Surrogate-model predictions

Calculations on cubic RuAl (110)/cubic UO3 (100) with ML-estimated r2SCAN+rVV10 (remark: this method failed a lab check: work of separation) yield an interface separation energy of 1.8 J m⁻². With ML-estimated r2SCAN+rVV10, we obtain for hexagonal LaZn5 (11-21)/hexagonal YCo5 (10-10) an interface separation energy of 3.4 J m⁻². With ML-estimated r2SCAN+rVV10, we obtain for orthorhombic NiSb2 (010)/trigonal ZrTe2 (0001) an interface separation energy of 0.4 J m⁻². Calculations on P21 HfZrO4(001) [ferroelectric hafnia (100)] on Fm-3m GeTe(110) with ML-estimated r2SCAN+rVV10 yield an interface separation energy of 0.4 J m⁻². Calculations on cubic Co2FeAl (111)/cubic LuIr2 (111) with ML-estimated r2SCAN+rVV10 yield an interface separation energy of 4.2 J m⁻². With ML-estimated r2SCAN+rVV10, we obtain for C2/m Ni3Sn4(100) on Pnma SrZnO2(101) (remark: this method failed a lab check: work of separation) an interface separation energy of 1.6 J m⁻². With ML-estimated r2SCAN+rVV10, we obtain for Fm-3m RbBr(110) on Pnma BaCl2(100) an interface separation energy of 0.3 J m⁻². With ML-estimated r2SCAN+rVV10, we obtain for a Mo (110)/B-terminated aluminium diboride-structured NbB2 (0001) stack (remark: this method has passed no lab check, and failed one on pairs that react) a work of interfacial separation per unit area of 5.1 J m⁻². With ML-estimated r2SCAN+rVV10, we obtain for orthorhombic BiInO3 (010)/cubic CoCr2O4 (110) an interface separation energy of 2.3 J m⁻². With ML-estimated r2SCAN+rVV10, we obtain for rhombohedral Bi (01-15)/orthorhombic Hf3AlN (021) an interface separation energy of 1.9 J m⁻². Calculations on monoclinic Hf2Te (100)/TiO2 (101) [I41/amd] with ML-estimated r2SCAN+rVV10 (remark: this method failed a lab check: work of separation) yield an interface separation energy of 1.8 J m⁻². Calculations on cubic ThN (100)/tetragonal MgGeP2 (001) with ML-estimated r2SCAN+rVV10 (remark: this method failed a lab check: work of separation) yield an interface separation energy of 1.8 J m⁻².